amorphous (P2O5)0.75(La2O3)0.25 by ML-r²SCAN+rVV10 (remark: a learned potential made the glass) => ΔE_form -2.7 eV per atom
amorphous Se18Ga39Te43 by ML-r²SCAN+rVV10 (remark: a learned potential made the glass) => ΔE_form -0.3 eV per atom
amorphous (B2O3)0.538(SiO2)0.262(HfO2)0.2 by ML-r²SCAN+rVV10 (remark: a learned potential made the glass) => ΔE_form -2.8 eV per atom
amorphous Al0.54Hf0.46O1.301N0.286 by ML-r²SCAN+rVV10 (remark: a learned potential made the glass) => ΔE_form -3.1 eV per atom
amorphous Hf64Sr18Ti18 oxide by ML-r²SCAN+rVV10 (remark: a learned potential made the glass) => ΔE_form -3.6 eV per atom
amorphous (SiO2)0.595(B2O3)0.19(ZrO2)0.214 by ML-r²SCAN+rVV10 (remark: a learned potential made the glass) => ΔE_form -2.9 eV per atom
amorphous Si10B83H7 (at.%, ρ = 2.062 g/cm³) by ML-r²SCAN+rVV10 (remark: a learned potential made the glass) => ΔE_form 0.2 eV per atom
amorphous Ge44Sb9Te41Se6 by ML-r²SCAN+rVV10 (remark: a learned potential made the glass) => ΔE_form 0.1 eV per atom
amorphous silicon aluminum potassium oxide (Si0.51Al0.42K0.07O1.685) by ML-r²SCAN+rVV10 (remark: a learned potential made the glass) => ΔE_form -3.0 eV per atom
amorphous B69H15Si16 at 2.170 g/cm³ by ML-r²SCAN+rVV10 (remark: a learned potential made the glass) => ΔE_form 0.2 eV per atom
amorphous Si0.55Zr0.19B0.16Al0.1O0.575N0.863 by ML-r²SCAN+rVV10 (remark: a learned potential made the glass) => ΔE_form -1.9 eV per atom
amorphous Si0.65Al0.35O0.801N0.683 by ML-r²SCAN+rVV10 (remark: a learned potential made the glass) => ΔE_form -2.1 eV per atom